# ML estimates for possibly hypothetical materials

ML-DFT (r2SCAN) run on Ir2RuTi3 [Cmmm] finished: lowest plasmon = 12.2 eV
ML-DFT (r2SCAN) run on Ti2ScN [R3m] finished: absorption of a small sphere in water (400 to 700 nm) = 17.3 μm²/μm³
ML-DFT (r2SCAN) run on Ga7Mg2Zn2 [Pm] finished: unscreened plasma energy of free electrons = 6.64 eV
ML-DFT (r2SCAN) run on As3InO9 [P2_1/m] finished: estimated least direct gap = 2.98 eV